Surrogate-model predictions for real and hypothetical materials (not first-principles results)

crystal, space group, system, functional, remark, result
SrPbO2, C2/c, -, ML-r2SCAN, -, modulus of rigidity (G) 25.2 GPa
ordered In0.75Al0.25Sb, #121, point defect Be_Al, ML-HSE06, further charges may be stable, (0/−1) charge transition level above the VBM 0.01 eV